These calculated values have been blurred a little, so none is exact

Within approximate r2SCAN, N<sub>i</sub> diffusion in germanium dioxide (P4<sub>2</sub>/mnm) (rutile, q = +1) is found to have a migration barrier for 3D percolation of 1.36 eV.